Machine-learning estimates, not calculations

Fm-3m TaN(100) on Fm-3m NaBr(100) by surrogate r²SCAN+rVV10 (remark: this method failed a lab check: work of separation) → interfacial work of separation 0.37 J/m2
P4$_{2}$/nmc ZrO$_{2}$(001) covered by Fm$\bar{3}$m Rh(111) by surrogate r²SCAN+rVV10 (remark: this method failed a lab check: work of separation) → interfacial work of separation 1.42 J/m2
Fm$\bar{3}$m PbTe(111) covered by P$\bar{3}$m1 MgO$_{2}$H$_{2}$(0001) by surrogate r²SCAN+rVV10 → interfacial work of separation 0.26 J/m2
I4$_{1}$/amd BaCu$_{2}$O$_{2}$(101) covered by I$\bar{4}$2d AgGaS$_{2}$(101) by surrogate r²SCAN+rVV10 → interfacial work of separation 1.52 J/m2